ML estimates for known or invented materials:

Compound	Symmetry	Method	Static permittivity
Ca4MgSe5	R-3m	ML-r2SCAN and r2SCAN+rVV10	11.9
Al2MoO6	Pbcm	ML-r2SCAN and HSE06	23.0
AlScTe3	Cc	ML-r2SCAN	12.4
K3O14Ta5	P31m	ML-r2SCAN	49.1